Values estimated by a neural network for real and hypothetical materials

At the ML-r2SCAN meta-GGA level, the (151) surface plane of LaZn5 (No. 65) shows a surface energy of 1.05 J/m2.